# ML estimates for real and hypothetical materials (not first-principles results)

compound	space group	system	method	remark	result
Lu2Fe4Co3B3	Cmmm	(021) surface	ML-DFT (r2SCAN)	-	vacuum work function 3.88 eV
Ca₆Ni₁₁Ge₁₅B₂	P222₁	-	ML-DFT (r2SCAN)	-	estimated energy band gap 0.00 eV
trigonal SiTe₂(0001)/rhombohedral YOF(0001) interface	-	-	ML-r2SCAN+rVV10 with HSE06 band edges	this method failed a lab check	n-type barrier height 4.27 eV
Na₂CuAs	Cmcm	-	ML-DFT (r2SCAN)	without LO-TO splitting	highest Γ-point phonon frequency 293 cm⁻¹
Pb₄SnF₁₀	R3̄m	-	ML-hybrid DFT (HSE06)	-	estimated energy band gap 4.64 eV
KAgHfTe₃	P2₁/m	-	ML-DFT (r2SCAN)	without LO-TO splitting	highest Γ-point phonon frequency 174 cm⁻¹
non-crystalline Ga₀.₆₉Ge₀.₁₁As₀.₂	-	-	ML-hybrid DFT (HSE06)	a learned potential made the glass	estimated bandgap without tail states 1.86 eV
K₃CdSnF₇	P4̄	-	ML-DFT (r2SCAN)	-	m_h 2.18 m₀
Ca₄NiGa₃	Pmm2	(111) face	ML-r2SCAN+rVV10	-	surface energy per unit area 0.83 J/m²
monolayer ZrNCl on TiS2	-	-	ML-r2SCAN+rVV10 with HSE06 band edges	this method failed a lab check	n-type barrier height 1.37 eV
Ba₂Au₆Sn₃	P6̄2m	Sn/Ba site exchange, charge: 0	ML-DFT (r2SCAN)	-	defect formation energy E_form of a closely spaced antisite pair 1.64 eV
NiPtS₂	C2	sulfur vacancy, in the growth that favours it most	ML-r2SCAN with HSE06 band edges	further charges may be stable	formation energy (E_F = E_g/2) 2.10 eV